ML estimates (not simulated directly).

When cubic C(100) deposited on AgCu2PS4(010) is calculated with ML-r2SCAN+rVV10 (remark: this method failed a lab check), the ideal work of separation (W_sep) is 1.9 J/m^2.
We ran ML-DFT (r2SCAN) on TaNiPtSi [R-3m] and found that its ωp is 3.2 eV.
We ran ML-r2SCAN+rVV10 with HSE06 band edges on the Y2O3(110)/BaSnO3(100) heterojunction and found that its valence band offset (Y2O3 relative to BaSnO3) is 0.0 eV.
When LuAlBiClO4 [P-1, No. 2] is calculated with ML-r2SCAN+rVV10, the estimated VBM–CBM gap is 3.4 eV.